Estimates, from a fitted model

Columns: ML-estimated melting point [K]; ML-estimated atomic volume Ω [Å³]; ML-estimated heat of formation [eV per atom]
KCSO, 607 19.7 -1.14
ScBiP3RhO12, 1380 12.7 -2.33
O3Te2Se2, 703 19.8 -0.67
AlS, 1374 21 -1.22
Cu0.7Sr0.3F2, 1200 13.2 -2.59
Rb3PrBr6, 975 40 -2.12
NiGa2, 1051 14.8 -0.34
ErCo11Mo, 1562 12.6 -0.06